Surrogate-model predictions

The -1 state of Ta_Ga bound to a nearest-neighbour Ga vacancy in β-Ga2O3 was studied in ML-estimated HSE06, where its diffusion barrier equals 2.79 eV.

A complex of interstitial Mn and Zn at a site normally held by Ga at nearest-neighbour separation in wurtzite GaN was studied in ML-HSE06, where its binding energy of the complex formed via Zn_Ga(-1) + Mn_i(+3) → Zn_Ga–Mn_i(+2) equals 2.27 eV.

Within estimated HSE06, a single Na atom replacing Zr and one Ge atom in place of a host Zr atom on neighbouring sites in HfZrO4 (Pc) (an ordered alloy) is found to have a pair binding energy at total charge 0 of 0.89 eV.

The Li_i-Na_i complex in ZB GaAs was studied in surrogate HSE06 (remark: shallow levels aren't counted), where its +2/0 level relative to the VBM equals 1.24 eV.

Within estimated HSE06, an interstitial Co atom directly beside a vacancy on the O sublattice in alpha-quartz GeO2 is found to have a binding energy for E_F pinned at mid-gap of 0.43 eV.

S replacing a C atom next to interstitial Na in C (Fd-3m) was studied in ML-predicted HSE06, where its binding energy for S_C(0) + Na_i(+1) → S_C–Na_i(+1) equals 0.91 eV.

Within estimated HSE06, the Sn_Si-Co_i complex in orthorhombic Si2N2O is found to have a binding energy (positive if they attract) (Sn_Si(-2) + Co_i(-1) → Sn_Si–Co_i(-3)) of -0.13 eV.

Within ML-estimated HSE06, a P_In substitution beside nitrogen in place of one arsenic atom in CuAu-I ordered InGaAs2 (an ordered alloy) is found to have a complex binding energy, N_As(0) + P_In(0) → N_As–P_In(0) of 0.56 eV.

A Br_N substitution next to Ge at a Si site in β-Si3N4 was studied in surrogate HSE06 (remark: shallow levels aren't counted), where its energy of the +2/0 transition above the valence band top equals 2.59 eV.

Interstitial Cr next to interstitial vanadium (V, which isn't a vacancy) in diamond cubic Si (Fd-3m) was studied in ML-estimated HSE06, where its binding energy of the complex (Cr<sub>i</sub><sup>0</sup> + vanadium<sub>i</sub><sup>0</sup> -> (Cr<sub>i</sub>-vanadium<sub>i</sub>)<sup>0</sup>, > 0 is attractive) equals 1.11 eV.

Within ML-estimated HSE06, vanadium in an interstitial position complexed with a gallium-on-oxygen substitution in anatase (TiO2) (remark: shallow levels aren't counted) is found to have an ε(+1/0) − E_v of 3.04 eV.

As on Mg's site next to La on Mg's site in B1 MgO was studied in ML-predicted HSE06 (remark: shallow levels aren't counted), where its E(+2/0) − E_VBM equals 4.39 eV.

Within ML-HSE06, a nearest-neighbor pair of Ti on the Ca site and Cu replacing a Ca atom in fluorite CaF2 is found to have a binding energy of the +2 complex of 0.5 eV.

Within ML-predicted HSE06, the B_In-Ge_In pair in InGaZnO4 (P2/m) (an ordered alloy) is found to have a binding energy in the neutral charge state of 0.16 eV.

The Lu_Hf-V_Hf complex in HfO2 (Pca21) was studied in ML-predicted HSE06, where its binding energy (positive if they attract) (Lu_Hf(0) + v_Hf(0) → Lu_Hf–v_Hf(0)) equals 0.83 eV.

A nearest-neighbor pair of C replacing an O atom and an As_La substitution in rhombohedral LaAlO3 was studied in surrogate HSE06, where its energy released by the reaction As_La(-2) + C_O(-2) → As_La–C_O(-4) equals 0.69 eV.